Within ML-DFT-r2SCAN, the Gd_La–La_Gd double antisite in LaGdHf2O7 (Imma) (charge: 0) is found to have a formation energy of a close antisite pair of 0.0 eV.
amorphous Si41Al31B15Ge13 oxide was studied in ML-r²SCAN+rVV10 (remark: a learned potential made the glass), where its Young's modulus E equals 66 GPa.